All results below come from a machine-learned surrogate that estimates what the named method would give; none is a calculation or measurement. Some random noise has been added.

Estimated HSE06 predicts the E_bind (neutral pair from neutral constituents, energy cost of separating the pair) for the P_Si-Se_C associate in 4H-CSi (P6₃mc) to be 1.2 eV.
Based on estimated r2SCAN, the relaxed work of separation (cost per unit area of detaching the film, with the impurity on the more favourable face) for an overlayer of La(111) on Ti-terminated aluminium diboride-type TiB$_2$(0001) with 8.4 atoms of F per square nanometre at the buried interface (remark: not checked against measurements) is estimated at 0.9 J/m^2.
Using estimated r2SCAN, we find that the segregation energy (dopant energy at the best interface site minus that inside the semiconductor) for one C atom in an interstitial position at the interface of Si(001) with an overlayer of RhIn (remark: an idealized interface) is -1.7 eV.
The entry for a single Ni interstitial where Lu meets Si(001) (remark: an idealized interface) records the estimated r2SCAN best-site segregation energy (interface minus semiconductor interior) as -2.41 eV.
The stepwise interstitial binding energy obtained with estimated HSE06 for the vanadium interstitial added to a vacancy decorated with three Bi on adjacent substitutional sites in diamond cubic Si (remark: all defects neutral) is 1.2 eV.
Estimated work of separation (relaxed, with the impurity staying on whichever surface gives the lower energy) for Sb(0001) deposited over Mn at 5.8 atoms per nm² on matlockite-type LaOBr(001) (remark: not checked against measurements) (estimated r2SCAN): about 0.1 J/m^2.
With exchange and correlation described by estimated r2SCAN+rVV10, the impurity-modified work of separation for a layer of Au(111) on a substrate of rutile-type IrO$_2$(110) with 10.8 Mg atoms per square nanometre sandwiched between them (remark: this method has passed no lab check, and failed one on pairs that react) is about 3.05 J/m^2.
Evaluating the segregation energy (negative when the best interface site is more stable than a site inside the semiconductor) for ZrMo$_2$ (relaxed from COD 1522745) on Si(001) with the Bi-on-Si substitution at the interface (remark: an idealized interface) with estimated r2SCAN gives -1.80 eV.
Based on estimated r2SCAN+rVV10, the interfacial work of separation for CuAu(101)/HfO$_2$(101) (tetragonal zirconia type) with Ti at 13.4 atoms per nm² between film and substrate (remark: this method failed a lab check: a work of adhesion's change between two substrates) is estimated at 3.0 J/m^2.
Property: cluster binding energy (isolated neutral vacancy and dopants minus the neutral cluster); system: the vacancy-dopant cluster Se3InV in diamond cubic silicon; estimated HSE06 value: 9.1 eV.
The entry for the Pd(111)/SiO$_2$(101) (α-cristobalite type) boundary decorated with Cl at a coverage of 0.33 ML (remark: this method failed a lab check: a work of adhesion's change between two substrates) records the estimated r2SCAN+rVV10 interfacial work of separation (both surfaces relaxed, impurity retained by the one that binds it more strongly) as 0.5 J/m^2.
Note that the estimated r2SCAN separation energy per unit area (after relaxation, impurity kept on the side that minimizes the energy) for a film of Ni(001) on X2 oxyorthosilicate-type Y$_2$SiO$_5$(001) with 8.3e14 atoms/cm² of C at the interface (remark: not checked against measurements) is 1.16 J/m^2.
Note that the estimated HSE06 complex binding energy for neutral defects (energy released on pairing) for Sr replacing Ge complexed with Sr replacing Ge in rutile GeO$_{2}$ is 1.0 eV.
System: a single Al interstitial bound to a vacant site bordered by four Sb in substitutional positions in diamond-cubic Ge (Fd-3m); functional: estimated HSE06; attachment energy (one extra neutral interstitial joining a neutral cluster, positive if bound): about 2.88 eV.
In this work, the bulk-to-interface segregation energy for Lu$_5$Si$_3$ on Si(001) with an interstitial Ti atom at the interface (remark: an idealized interface) at the estimated r2SCAN level is about -2.12 eV.
